Neural-network predictions for possibly hypothetical materials

ML-r²SCAN with hybrid band edges run on amorphous Ta0.8P0.2O2.5 on 4H-SiC (remark: a learned potential made the glass; this method failed a lab check) finished: electron barrier = 0.71 eV
ML-r²SCAN with hybrid band edges run on 1L molybdenum ditelluride/amorphous In0.7Sn0.3O1.65 interface (remark: a learned potential made the glass; this method failed a lab check) finished: electron barrier = -1.37 eV
ML-r²SCAN with hybrid band edges run on SiGe/amorphous Si0.7La0.3O1.85 interface (remark: a learned potential made the glass; this method failed a lab check) finished: electron barrier = 3.08 eV
ML-r²SCAN with hybrid band edges run on silicon/amorphous Y0.8Zr0.2O1.6 interface (remark: a learned potential made the glass; this method failed a lab check) finished: electron barrier = 1.64 eV
ML-r²SCAN with hybrid band edges run on 1L molybdenum disulfide/amorphous Ge2Sc2O7 interface (remark: a learned potential made the glass; this method failed a lab check) finished: electron barrier = 1.61 eV
ML-r²SCAN with hybrid band edges run on gallium nitride/amorphous Si0.6Al0.4O1.1N0.47 interface (remark: a learned potential made the glass; this method failed a lab check) finished: electron barrier = 3.10 eV
ML-r²SCAN with hybrid band edges run on 4H-SiC/amorphous Si0.7Ba0.3O1.03N0.44 interface (remark: a learned potential made the glass; this method failed a lab check) finished: electron barrier = 1.72 eV
ML-r²SCAN with hybrid band edges run on gallium nitride/amorphous Zn0.7Zr0.3O1.3 interface (remark: a learned potential made the glass; this method failed a lab check) finished: electron barrier = 0.32 eV
ML-r²SCAN with hybrid band edges run on 1L molybdenum ditelluride/amorphous Al0.9Si0.1O1.33N0.15 interface (remark: a learned potential made the glass; this method failed a lab check) finished: electron barrier = 1.45 eV
ML-r²SCAN with hybrid band edges run on amorphous Hf0.7P0.3O2.15 on GaN (remark: a learned potential made the glass; this method failed a lab check) finished: electron barrier = 2.79 eV
ML-r²SCAN with hybrid band edges run on gallium nitride/amorphous Al0.9Be0.1O1.05N0.26 interface (remark: a learned potential made the glass; this method failed a lab check) finished: electron barrier = 2.23 eV
ML-r²SCAN with hybrid band edges run on gallium nitride/amorphous B0.6Si0.4O1.46N0.16 interface (remark: a learned potential made the glass; this method failed a lab check) finished: electron barrier = 4.33 eV